# Learned estimates of DFT results (not calculations)

We ran ML-DFT-r2SCAN on the (10-1) surface plane of monoclinic BeInAl2HfN5 [P21, monoclinic] and found that its valence band maximum below the vacuum level is 5.09 eV.
We ran ML-DFT-r2SCAN on the (102) surface of Sn11MoO24 [Pmmm] and found that its valence band maximum below the vacuum level is 5.96 eV.